According to ML-r²SCAN+rVV10, Y₄PO₂S in P2/m has an abs. cross section per particle volume (small sphere in water, 700–1350 nm) of 8.6 μm²/μm³.
At the ML-DFT (r2SCAN) level, Sc₆Pt₅Zn in P2/m shows an abs. cross section per particle volume (small sphere in water, 700–1350 nm) of 6.0 μm²/μm³.
At the ML-DFT (r2SCAN) level, NZrAu in P4/mmm shows an abs. cross section per particle volume (small sphere in water, 700–1350 nm) of 5.9 μm²/μm³.
At the ML-DFT (r2SCAN) level, ScNi₂ in Fd3̄m shows an abs. cross section per particle volume (small sphere in water, 700–1350 nm) of 3.2 μm²/μm³.
According to ML-DFT (r2SCAN), LaAg₆Fe₂ in Immm has an abs. cross section per particle volume (small sphere in water, 700–1350 nm) of 4.4 μm²/μm³.
According to ML-DFT (r2SCAN), Y₃Ge₃PdBaAu in P6̄ has an abs. cross section per particle volume (small sphere in water, 700–1350 nm) of 5.3 μm²/μm³.
According to ML-DFT (r2SCAN), Mg₃Pd₃Al₈ in Immm has an abs. cross section per particle volume (small sphere in water, 700–1350 nm) of 3.8 μm²/μm³.
According to ML-DFT (r2SCAN), V2Ti2Pd in Fmmm has an abs. cross section per particle volume (small sphere in water, 700–1350 nm) of 3.8 μm²/μm³.
At the ML-DFT (r2SCAN) level, Fe2Rh3Y2 in Cmmm shows an abs. cross section per particle volume (small sphere in water, 700–1350 nm) of 4.4 μm²/μm³.
At the ML-DFT (r2SCAN) level, Ga₂Ti₅N₃ in R3̄m shows an abs. cross section per particle volume (small sphere in water, 700–1350 nm) of 4.5 μm²/μm³.
At the ML-DFT (r2SCAN) level, Pd₄CuGeAs in P4/mmm shows an abs. cross section per particle volume (small sphere in water, 700–1350 nm) of 6.4 μm²/μm³.
At the ML-DFT (r2SCAN) level, YSc2CaP4 in P2/m shows an abs. cross section per particle volume (small sphere in water, 700–1350 nm) of 10 μm²/μm³.